Estimates from a network trained on simulations for known or invented materials (not first-principles results).

When a substitutional F impurity at the O site (F_O) in monoclinic PdSeO3 in C2/m is calculated with ML-r²SCAN+rVV10 with HSE06 band edges (remark: further charges may be stable), the (+/0) charge transition level above the VBM is 1.2 eV. When a H interstitial (H_i) in hexagonal W3Te2Se4 in P-6m2 is calculated with ML-DD-RSH-CAM (remark: further charges may be stable), the (+/0) charge transition level above the VBM is 1.0 eV. When a substitutional In impurity at the Cd site (In_Cd) in tetragonal Cd4TeSe2S in I-42m is calculated with ML-r²SCAN+rVV10 with HSE06 band edges (remark: further charges may be stable), the (+/0) charge transition level above the VBM is 1.5 eV. When Nd vacancy in KNd9Se3O11 in P-43n is calculated with ML-hybrid DFT (HSE06) (remark: further charges may be stable; 4f levels left out), the (+/0) charge transition level above the VBM is 0.6 eV. When a substitutional Sn impurity at the In site (Sn_In) in cubic In7AlAs8 (indium aluminum arsenide) in F-43m is calculated with ML-r²SCAN+rVV10 with HSE06 band edges (remark: further charges may be stable), the (+/0) charge transition level above the VBM is 0.7 eV. We ran ML-hybrid DFT (HSE06) on a H interstitial (H_i) in rhombohedral HgCdSeS in R3m (remark: further charges may be stable) and found that its (+/0) charge transition level above the VBM is 0.7 eV. When a Te-on-Mg antisite (Te_Mg) in tetragonal CdMgTe2 (cadmium magnesium telluride) in I-42d is calculated with ML-DD-RSH-CAM (remark: further charges may be stable), the (+/0) charge transition level above the VBM is 1.0 eV. When a substitutional F impurity at the O site (F_O) in tetragonal Sr4CdO5 (strontium cadmium oxide) in I4/m is calculated with ML-hybrid DFT (HSE06) (remark: further charges may be stable), the (+/0) charge transition level above the VBM is 3.7 eV.